# Output of a DFT surrogate for real and hypothetical materials (not simulated directly)

ML-r2SCAN, quasi-harmonic to first order gives hexagonal Li4TaNb2Mo6W (P-6m2, No. 187) a mean linear thermal expansion coefficient at 300 K from r2SCAN of 8.3 10⁻⁶/K.
ML-r²SCAN gives SbGa on top of HfO2 (remark: a learned potential made the glass) a work per unit area to separate the interface without relaxation of 0.92 J m⁻².
ML-r²SCAN gives Fe at infinite dilution in hexagonal hafnium (Hf) (P63/mmc, No. 194) a heat of solution ΔH_sol from the pure element of 1.12 eV.
ML-r²SCAN gives a neutral Pt monovacancy in hexagonal LiPtH (P-6m2, No. 187) (Pt-rich regime) a ΔEf of 1.07 eV.
ML-r2SCAN+rVV10 with HSE06 band edges gives t-ZrO2(100)/AlP(110) a valence band offset Ev(ZrO2) − Ev(AlP) of -3.33 eV.
ML-r2SCAN with hybrid band edges gives GaN with an YScO3 overlayer (remark: a learned potential made the glass; this method failed a lab check) a conduction band offset Ec(YScO3) − Ec(GaN) of 1.53 eV.
ML-r²SCAN gives BiGa2O6 (P42/mnm) a B0 of 179 GPa.
ML-r2SCAN+U gives triclinic ZrTiNi2AsO7(011) surface (P-1, No. 2) a surface energy per unit area of 0.70 J m⁻².
ML-HSE06, on the structure from r2SCAN+D4 gives monoclinic NaInSn2P4 (Pc, No. 7) an optical dielectric constant ε∞ calculated with HSE06 of 8.7.
ML-r²SCAN gives tetragonal Fe6CoIn (P4/mmm, No. 123) an estimated bandgap energy of 0.00 eV.
ML-r2SCAN+rVV10 with HSE06 band edges predicts that CaO(100)/LiO(10-12) has a valence band offset Ev(CaO) − Ev(LiO) of 0.41 eV.
ML-HSE06+D3 gives monoclinic Y2Ca2(OH)6Cl3F (P21/m, No. 11) an estimated bandgap energy of 6.58 eV.
ML-r2SCAN+rVV10 gives triclinic C14H12ClN3OS (P-1, No. 2) an average electron effective mass of 6.7 m₀.
ML-r2SCAN with HSE06's shift predicts that a-Ag-Ge-Te (24 at.% Ge and 14 at.% Te, balance Ag) (remark: a learned potential made the glass; this method failed a lab check) has an estimated band gap energy by the Tauc method of 1.07 eV.
ML-r²SCAN gives orthorhombic V10CoGe7C(130) surface (Fmmm, No. 69) a WF of 4.38 eV.
an ML model of a learned potential gives amorphous Y81Si19 oxynitride with 12% N a volumetric mass density of 4.72 g/cm^3.
ML-r2SCAN+rVV10 gives SrMoO4(001) covered by Be(0001) (remark: this method failed a lab check) a separation work of 0.67 J m⁻².
ML-r2SCAN+rVV10 with HSE06 band edges gives substitutional Sn on the P site in triclinic AgP15 (P-1, No. 2) (remark: further charges may be stable) a (0/1-) CTL above the VBM of 0.64 eV.
ML-r2SCAN+rVV10 gives monoclinic TeCl (C2/m, No. 12) a ΔEf of -0.49 eV atom⁻¹.
ML-HSE gives monoclinic LaAgSeP (P21/c, No. 14) an estimated bandgap energy of 0.74 eV.
an ML model of a dielectric-dependent hybrid+SOC predicts that the SrHf0.5Ge0.5O3–LaScO3 heterointerface, strained to NdScO3 (001) (remark: this method failed a lab check) has a valence band offset Ev(SrHf0.5Ge0.5O3) − Ev(LaScO3) of -0.46 eV.
ML-HSE gives triclinic Lu3Nb8PO24 (P1, No. 1) an estimated bandgap energy of 1.83 eV.
ML-HSE gives orthorhombic RuTiO4 (Cmce, No. 64) an optical permittivity ε_opt of 8.3.
ML-RPBE gives hexagonal AuCdBi(0001) surface (P-6m2, No. 187) a surface energy per unit area of 0.21 J m⁻².
ML-r²SCAN predicts that amorphous W54P24Ti17Ta5 (remark: a learned potential made the glass) has a ΔEf of -0.15 eV atom⁻¹.
ML-r²SCAN predicts that hexagonal TiPtAl(0001) surface (P-62c, No. 190) has a surface energy per unit area of 1.89 J m⁻².
ML-HSE06+SOC gives the InGaAs (In content 56.25%)–Zn0.1875Cd0.3125Mg0.5Se heterointerface, strained to InP (001) (remark: this method failed a lab check) a valence band offset Ev(In0.5625Ga0.4375As) − Ev(Zn0.1875Cd0.3125Mg0.5Se) of 1.28 eV.
ML-r²SCAN predicts that hexagonal AlNi6W3 (P-62m, No. 189) has an estimated bandgap energy of 0.00 eV.
ML-r²SCAN predicts that the ZrRu–CdTe(110) interface has an energy per unit interface area of 0.73 J m⁻².
ML-r2SCAN+rVV10 with HSE06 band edges predicts that Fd-3m ZnAl2O4(100) on Fd-3m Ge(110), fit 2 has a valence band offset Ev(ZnAl2O4) − Ev(Ge) of -4.01 eV.
ML-r²SCAN gives Hf3Cr on amorphous ZrO2 (remark: a learned potential made the glass; this method failed a lab check) a gate electrode EWF of 3.69 eV.
ML-HSE06+SOC gives the ZnCdSe (Zn content 50%)–In0.375Ga0.625As0.8125Sb0.1875 heterointerface, strained to GaAs (001) (remark: this method failed a lab check) a conduction band offset Ec(In0.375Ga0.625As0.8125Sb0.1875) − Ec(Zn0.5Cd0.5Se) of 0.01 eV.